# Predictions of a model fitted to DFT for known or invented materials

Formula	Space group	Case	Theory	Remark	Result
Ta7Be2Co2Ni	P4/mcc	-	ML-r²SCAN	-	product of resistivity and electron mean free path along the most favourable axis 16 ×10⁻¹⁶ Ω m²
Ca3(PO4)2	R-3m	hydrogen at an interstitial site, in the growth that favours it most	ML-r2SCAN with HSE06 band edges	further charges may be stable	formation energy E_f of the defect with charge +1 for a Fermi level at the top of the valence band -1.9 eV
KCo4Cu4F17	P4_2/mnm	at 300 K	ML-r2SCAN+U	-	lattice component of thermal conductivity (κ_l) 2.0 W/mK
VSiGa2	P4/mmm	-	ML-r²SCAN	-	12 component of the elastic stiffness tensor in Voigt notation 91 GPa